Estimates, from a fitted model

ML-estimated enthalpy of formation ΔH_f [eV per atom]
Al3Cu5, -0.19
CdH2S2 (P-3m1), -0.40
Hg2Gd, -0.53
Co0.25Yb0.75P2.92, -0.74
Pd12CdYb10, -0.8
TlZn2, 0.08
Na6I4O, -1.5
SrH2O2, -2.0
IF3, -1.3
Ti4.2Zr0.8Sn3, -0.53
Ti0.92Mn0.08C1.007, -0.9
Mn2GePbO8, -1.6
Al4GeO4, -2.4
TeBr4, -0.39
Pb2TiS4, -0.9
Ce5Sb3, -1.1